Estimates, from a fitted model

# ML-estimated elastic stiffness constant C11 [gigapascals]; ML-estimated thermal conductivity λ [W/(m K)]; ML-estimated characteristic Debye temperature [K]
Co0.7Au0.3: 246, 52, 300
Ta2Ni2O7: 290, 4.0, 470
Cs0.8Rb0.2Cl: 37.0, 0.66, 170
Rb0.1Cs1.9PtBr6 [#225]: 17.8, 0.55, 110
GeRh3: 324, 12, 340
MgPt2: 259, 43, 270
Li3Fe2F9: 93, 3.3, 480
Mn2AlFePO3 [P4/nmm]: 209, 4.1, 450
Br12InLa3: 46.0, 0.53, 170
ZrMo2S8: 59, 2.2, 240
Ag0.78Au0.26Si1.93: 145, 10, 320
In4Hg5Te11: 47.2, 0.78, 140
F2 [#194]: 6.7, 2.5, 160
V2.37Mo0.63Si: 362, 15, 560
Dy2ScTaS7: 118, 0.9, 300
PbMg0.24Nb0.76O3: 150, 1.3, 330
Al1.71Ca0.081Fe2.925Mg0.069O12Sc0.19Si3: 303, 4.0, 710
FeNi2Pd: 221, 110, 370
Fe0.67Ru0.33: 309, 41, 480
Ru4CoSiB2: 389, 13, 440
SiSn2: 92, 13, 270
Ta0.45W0.55: 392, 80, 310
BaYb2Sn2 [#139]: 72, 1.4, 180
P0.4Sb0.6 [#166]: 117, 13, 260